Neural-network predictions

Calculations on a-Te-Si-Zr (40 at.% Si and 6 at.% Zr, balance Te) with ML-r2SCAN+rVV10 (remark: a learned potential made the glass) yield a formation energy per atom (E_form) of -0.03 eV per atom.
Calculations on amorphous Y-doped La2O3 (4 cation % Y) with ML-r2SCAN+rVV10 (remark: a learned potential made the glass) yield a formation energy per atom (E_form) of -3.65 eV per atom.
With ML-r2SCAN+rVV10, we obtain for amorphous titanium lanthanum silicon niobium oxide (La/(Ti+La+Si+Nb) = 0.25, Si/(Ti+La+Si+Nb) = 0.25, Nb/(Ti+La+Si+Nb) = 0.05) (remark: a learned potential made the glass) a formation energy per atom (E_form) of -3.35 eV per atom.
Calculations on amorphous Fe30Co24B31Si15 with ML-r²SCAN (remark: a learned potential made the glass) yield a formation energy per atom (E_form) of -0.08 eV per atom.
With ML-r2SCAN+rVV10, we obtain for a-Ge-Se-As (27 at.% Se and 25 at.% As, balance Ge) (remark: a learned potential made the glass) a formation energy per atom (E_form) of 0.00 eV per atom.
With ML-r2SCAN+rVV10, we obtain for a-LaAlON (31.8 at.% La, 13 at.% Al, 31.5 at.% O and 23.8 at.% N) (remark: a learned potential made the glass) a formation energy per atom (E_form) of -2.59 eV per atom.
Calculations on amorphous tellurium magnesium oxide (Te0.88Mg0.12O1.88) with ML-r2SCAN+rVV10 (remark: a learned potential made the glass) yield a formation energy per atom (E_form) of -1.24 eV per atom.
Calculations on amorphous Al58B42 oxynitride with 22% N with ML-r2SCAN+rVV10 (remark: a learned potential made the glass) yield a formation energy per atom (E_form) of -2.49 eV per atom.
With ML-r2SCAN+rVV10, we obtain for a-Se-As-Ag (17 at.% As and 5 at.% Ag, balance Se) (remark: a learned potential made the glass) a formation energy per atom (E_form) of 0.05 eV per atom.
Calculations on a-BCaON (27.8 at.% B, 18.5 at.% Ca, 40.8 at.% O and 12.9 at.% N) with ML-r2SCAN+rVV10 (remark: a learned potential made the glass) yield a formation energy per atom (E_form) of -2.48 eV per atom.
With ML-r2SCAN+rVV10, we obtain for a-Ni-B-H (30 at.% B and 3 at.% H, balance Ni, density 2.449 g/cm³) (remark: a learned potential made the glass) a formation energy per atom (E_form) of 0.04 eV per atom.
Calculations on amorphous Zr-Sr alloy (17 at.% Sr, balance Zr) with ML-r²SCAN (remark: a learned potential made the glass) yield a formation energy per atom (E_form) of 0.22 eV per atom.